A fitted model's guesses

formula  method  remark  ideal work of separation with unrelaxed surfaces [J m-2]
interface between crystalline Ta3HfC4 and a-HfO2  ML-r²SCAN  a learned potential made the glass  2.0
interface between crystalline SrTa and a-Al2O3, with 2 O/nm² at the interface  ML-r²SCAN  a learned potential made the glass  2.9
Be3Pd on amorphous HfO2  ML-r²SCAN  a learned potential made the glass  3.3
interface between largely disordered Y3Ru and a-HfO2, with 2 O/nm² at the interface  ML-r²SCAN  a learned potential made the glass  4.1
Y3Si on amorphous HfSiO4  ML-r²SCAN  a learned potential made the glass  3.0
interface between crystalline Al3Ta and a-Al2O3  ML-r²SCAN  a learned potential made the glass  1.8
In3Pt on amorphous ZrO2  ML-r²SCAN  a learned potential made the glass  0.5
crystalline Al3Ag on amorphous HfO2  ML-r²SCAN  a learned potential made the glass  2.0
interface between Al3Cr and a-SiO2  ML-r²SCAN  a learned potential made the glass  0.6
interface between crystalline Ti3Pt and a-Al2O3  ML-r²SCAN  a learned potential made the glass  3.9
interface between InCo and a-HfO2  ML-r²SCAN  a learned potential made the glass  0.4
Ag3Y on amorphous ZrO2 with 4.5 O/nm² between them  ML-r²SCAN  a learned potential made the glass  4.0
interface between HfSn and a-ZrO2  ML-r²SCAN  a learned potential made the glass  2.1
interface between Be3Al and a-SiO2  ML-r²SCAN  a learned potential made the glass  1.5
interface between Ag3Pt and a-SiO2  ML-r²SCAN  a learned potential made the glass  0.2
ReZr on amorphous HfO2 with 4.5 O/nm² between them  ML-r²SCAN  a learned potential made the glass  3.7